This document contains no calculations or measurements, only machine-learned estimates of what each named method would give. Some random noise has been added.

For a system consisting of Ni on Ge's site next to interstitial Ru in zinc-blende SiGe (F-43m, an ordered alloy), the surrogate hybrid DFT (HSE06) complex binding energy for neutral defects (energy released on pairing) is 1.7 eV.
Question: For interstitial B next to interstitial Nb in zinc-blende SiGe (F-43m, an ordered alloy), what is the pairing energy (neutral defects, positive means attraction) in surrogate hybrid DFT (HSE06)? Answer: about 1.96 eV.
The capture energy (drop in energy on adding one neutral interstitial to the neutral cluster) that surrogate hybrid DFT (HSE06) assigns to an interstitial Ni atom trapped by a vacancy whose nearest neighbours include three Mg in diamond cubic elemental silicon is about 1.91 eV.
Method: surrogate hybrid DFT (HSE06); property: pair binding energy (neutral defects, positive if bound); structure: a Nb substitutional next to a Pt substitutional in Si-I; value: 1.9 eV.
With surrogate hybrid DFT (HSE06), the E_bind (energy cost of separating the pair) for neutral defects for P on Ge's site next to W on Si's site in zinc-blende SiGe (F-43m, an ordered alloy) is about 1.7 eV.
In surrogate hybrid DFT (HSE06), the capture energy (drop in energy on adding one neutral interstitial to the neutral cluster) associated with the Ru interstitial attached to a cluster of three Al substituted next to a vacancy in Si (silicon) is 3.0 eV.
The surrogate hybrid DFT (HSE06) value of the binding energy (positive if they attract) (between neutral defects) for the manganese-chlorine pair (Mn_Ge–Clᵢ) in diamond-cubic Ge (#227) is about 0.9 eV.
What does surrogate hybrid DFT (HSE06) give for the capture energy (drop in energy on adding one neutral interstitial to the neutral cluster) of the defect in diamond-cubic germanium made by adding a single Mo interstitial to a cluster of four Sb substituted next to a vacancy? 1.2 eV.
If surrogate hybrid DFT (HSE06) is used for Cr_{Si}-Re_{Si} in silicon-I, the resulting binding energy (energy released on pairing) for neutral defects is 1.4 eV.
At the surrogate hybrid DFT (HSE06) level, the pair binding energy (neutral pair from neutral constituents, energy released on pairing) for Ag on Si's site next to C on Si's site in diamond cubic Si (Fd-3m) is 0.28 eV.
The surrogate hybrid DFT (HSE06) data give the complex binding energy (positive means attraction) for neutral defects for the Mo_{Ge}-Mnᵢ associate in diamond-cubic germanium as 2.3 eV.
Note on the defect in α-Ge made by adding an interstitial Ni atom to the vacancy-dopant cluster Te3V: capture energy (drop in energy on adding one neutral interstitial to the neutral cluster) with surrogate hybrid DFT (HSE06) is 1.8 eV.
If you need the incremental binding energy (separate cluster and interstitial minus the combined complex, all neutral) for a dopant-vacancy complex of composition P4V in germanium (Ge) after capturing Fe at an interstitial site, surrogate hybrid DFT (HSE06) gives 4.0 eV.
